Estimated by a model fitted to DFT

formula  symmetry  system  functional  remark  result
IGZO (InGaZnO4)  P2/m  (Mg_Ga + Ag_In) complex, compositionally ordered alloy  ML-estimated HSE06 hybrid DFT  -  Eb for Ag_In′ + Mg_Ga′ ⇌ (Ag_In–Mg_Ga)′′ (> 0 is attractive) -0.18 eV
HZO (HfZrO4)  Pc  (Li_i + Si_O) complex, compositionally ordered alloy  ML-predicted HSE06 hybrid DFT  -  Eb for Si_O^{••••} + Li_i^{•} ⇌ (Si_O–Li_i)^{•••••} (> 0 is attractive) -0.22 eV
monoclinic hafnium oxide  P21/c  (Be_Hf + Ag_Hf) complex  ML-predicted HSE06 hybrid DFT  -  Eb for Ag_Hf^{×} + Be_Hf^{×} ⇌ (Ag_Hf–Be_Hf)^{×} (> 0 is attractive) 1.46 eV
corundum alumina  -  selenium–vacancy pair moving on the oxygen sublattice, neutral  ML-predicted r2SCAN meta-GGA  -  migration barrier 4.93 eV
4H-silicon carbide  P63mc  (Te_C + Bi_C) complex  ML-predicted HSE06 hybrid DFT  shallow levels aren't counted  (3+/+) defect level above the top of the valence band 1.83 eV
β-silicon nitride  -  (Sn_Si + As_Si) complex  ML-estimated HSE06 hybrid DFT  shallow levels aren't counted  (-/3-) defect level above the top of the valence band 4.63 eV
alpha-quartz SiO2  P3221  Sr on Si's site next to interstitial Na  estimated HSE06 hybrid DFT  -  Eb for Sr_Si^{•} + Na_i^{•} ⇌ (Sr_Si–Na_i)^{••} (> 0 is attractive) 0.26 eV
2H-molybdenum disulfide  P63/mmc  (W_Mo + Be_Mo) complex  ML-estimated HSE06 hybrid DFT  shallow levels aren't counted  (0/-) defect level above the top of the valence band 0.25 eV
InP  F-43m  He migration by the interstitial mechanism, zinc-blende, charge 0  ML-predicted r2SCAN meta-GGA  -  migration barrier 0.84 eV
diamond cubic silicon  Fd-3m  (C_i + Cl_Si) complex  surrogate HSE06 hybrid DFT  -  Eb for neutral defects (> 0 is attractive) 2.83 eV
wurtzite gallium nitride  -  (Ga_i + Sr_Ga) complex  ML-predicted HSE06 hybrid DFT  -  Eb for Fermi level in the middle of the gap (> 0 is attractive) 2.83 eV
wurtzite beryllium oxide  -  germanium–vacancy pair moving on the beryllium sublattice, neutral  surrogate HSE06 hybrid DFT  -  migration barrier 2.38 eV
wurtzite aluminum nitride  -  (Cl_i + As_N) complex  estimated HSE06 hybrid DFT  shallow levels aren't counted  (+/-) defect level below the bottom of the conduction band 2.28 eV
h-BN  P63/mmc  B on N's site next to Li on B's site  surrogate HSE06 hybrid DFT  -  Eb for B_N^{×} + Li_B^{•} ⇌ (B_N–Li_B)^{•} (> 0 is attractive) 4.76 eV
rutile tin dioxide  -  germanium interstitial migration, +4 charge state  surrogate r2SCAN meta-GGA  -  migration barrier 0.51 eV
zinc-blende GaAs  F-43m  O on As's site next to interstitial K  ML-estimated HSE06 hybrid DFT  -  Eb for O_As^{•} + K_i^{•} ⇌ (O_As–K_i)^{••} (> 0 is attractive) -0.03 eV
hafnium silicate (HfSiO4)  I41/amd  (V_O + Mn_Hf) complex  ML-predicted HSE06 hybrid DFT  shallow levels aren't counted  (2-/3-) defect level above the top of the valence band 6.43 eV
ZnS  F-43m  Ga migration by the interstitial mechanism, zinc-blende, charge +3  estimated HSE06 hybrid DFT  -  migration barrier 1.37 eV
TaC  Fm-3m  Ag migration by the vacancy mechanism, rock-salt, on C's site, paired with a vacancy of C  surrogate r2SCAN meta-GGA  -  migration barrier 4.42 eV
periclase (magnesium oxide)  -  (F_i + Hf_Mg) complex  ML-HSE06 hybrid DFT  -  Eb for Hf_Mg^{×} + F_i′ ⇌ (Hf_Mg–F_i)′ (> 0 is attractive) 0.5 eV
diamond-cubic carbon  -  chromium–vacancy pair moving on the carbon sublattice, +2 charge state  estimated HSE06 hybrid DFT  -  migration barrier 8.13 eV
monoclinic zirconia  -  (Cr_i + C_O) complex  ML-predicted HSE06 hybrid DFT  -  Eb for C_O^{••••••} + Cr_i^{••} ⇌ (C_O–Cr_i)^{••••••••} (> 0 is attractive) -1.45 eV
alpha-quartz germanium dioxide  P3121  (Mn_i + I_O) complex  ML-estimated HSE06 hybrid DFT  -  Eb for I_O^{••} + Mn_i^{••} ⇌ (I_O–Mn_i)^{••••} (> 0 is attractive) -1.77 eV
bixbyite indium oxide  Ia-3  (Ge_In + Ca_In) complex  surrogate HSE06 hybrid DFT  -  Eb for Fermi level at the conduction band minimum (> 0 is attractive) 0.55 eV
beta-gallium oxide  -  (V_Ga + C_O) complex  ML-HSE06 hybrid DFT  -  Eb for C_O^{••} + V_Ga′′′ ⇌ (C_O–V_Ga)′ (> 0 is attractive) 3.88 eV
tetragonal tin monoxide  -  tantalum interstitial migration, +1 charge state  surrogate r2SCAN meta-GGA  -  migration barrier 1.2 eV
zinc-blende SiGe  -  (Sb_Si + Ag_Ge) complex, compositionally ordered alloy  ML-HSE06 hybrid DFT  -  Eb for Ag_Ge′ + Sb_Si^{•} ⇌ (Ag_Ge–Sb_Si)^{×} (> 0 is attractive) 0.76 eV
TiO2  I41/amd  Zn migration by the vacancy mechanism, anatase, on Ti's site, paired with a vacancy of Ti, charge -6  estimated r2SCAN meta-GGA  -  migration barrier 2.01 eV
zinc-blende cadmium telluride  -  titanium interstitial migration, neutral  ML-estimated r2SCAN meta-GGA  -  migration barrier 0.9 eV
diamond-cubic germanium  -  (Co_i + Te_Ge) complex  ML-predicted HSE06 hybrid DFT  -  Eb for Te_Ge^{••} + Co_i^{•} ⇌ (Te_Ge–Co_i)^{•••} (> 0 is attractive) -0.67 eV